Estimates for ideal, clean interfaces

{"compound": "Pm-3m BaMoO3(111) on P-3m1 CaI2(0001)", "method": "ML-predicted r2SCAN+rVV10", "remark": "this method failed a lab check: work of separation", "work of separation [J/m²]": 0.3}